crystal  functional  interface energy E_int [J m⁻²]
Yb3Si5 deposited on AlGaN2(10-10)  ML-r2SCAN  0.98
ScIn3 deposited on InGaAs2(001)  ML-r2SCAN  0.21
Mo8P5 deposited on Ge(110)  ML-r2SCAN  1.17
Pt7Cu deposited on Si(100), with interfacial Mo  ML-r2SCAN  -2.31
Ti5Sn3 deposited on AlGaSb2(001)  ML-r2SCAN  0.37
Zr2Cu deposited on CdS(10-10)  ML-r2SCAN  -1.26
TiZn2 deposited on AlGaN2(10-10)  ML-r2SCAN  0.34
Ti2N on H-terminated diamond(001)  ML-r2SCAN  2.57
Ta3B4 deposited on AlAs(110)  ML-r2SCAN  1.84
AuZn deposited on CdSe(0001)  ML-r2SCAN  0.42
Sc3Si5 on InAlAs2(110)  ML-r2SCAN  0.26
VRh deposited on CdSe(000-1)  ML-r2SCAN  0.53
IrSn2 on Si(110), with segregated Ge  ML-r2SCAN  0.66
TaNi3 deposited on GaSb(100)  ML-r2SCAN  0.90
W on ZnO(10-10)  ML-r2SCAN  1.60
Hf2Cu deposited on CdSe(0001)  ML-r2SCAN  -0.34